Surrogate-model predictions

Calculations on an Immm Nb₃B₄(101)/R3̄m PtTe(0001) stack with surrogate r2SCAN+rVV10 yield a work of interfacial separation of 1.79 J m⁻².
With surrogate r2SCAN+rVV10, we obtain for a P6₃/mcm Nb₅N₆(0001)/F4̄3m GaSb(111)A stack (remark: this method failed a lab check: work of separation) a work of interfacial separation of 1.86 J m⁻².
Calculations on a 4H SiC(112̄0)/P1̄ HfZrO₄(001) [baddeleyite (001)] stack with surrogate r2SCAN+rVV10 yield a work of interfacial separation of 3.71 J m⁻².
Calculations on a Pmmn Ag₃Sn(001)/Cmcm SnSe(111) stack with surrogate r2SCAN+rVV10 (remark: this method failed a lab check: work of separation) yield a work of interfacial separation of 0.69 J m⁻².
Calculations on a Pm3̄m ScPt(110)/Fm3̄m Co(111) stack with surrogate r2SCAN+rVV10 yield a work of interfacial separation of 3.29 J m⁻².
Calculations on an I4/mmm NbGa₃(101)/P2₁/c ZrO₂(111̄) stack with surrogate r2SCAN+rVV10 (remark: this method failed a lab check: work of separation) yield a work of interfacial separation of 1 J m⁻².
With surrogate r2SCAN+rVV10, we obtain for a Pm3̄n Nb₃Sn(110)/Pm3̄n Nb₃Au(110) stack a work of interfacial separation of 5.29 J m⁻².
Calculations on a P4/nmm NaMgAs(101)/P4/nmm BaZrN₂(001) stack with surrogate r2SCAN+rVV10 yield a work of interfacial separation of 1.48 J m⁻².